| Compound | Symmetry | Functional | High-frequency dielectric constant ε<sub>∞</sub> |
|---|---|---|---|
| ordered Sr<sub>0.5</sub>Ca<sub>0.5</sub>SO<sub>4</sub> | P-3m1 | ML-r2SCAN and HSE06 | 2.35 |
| Nb4 O12 V1 | P1 | ML-HSE | 4.91 |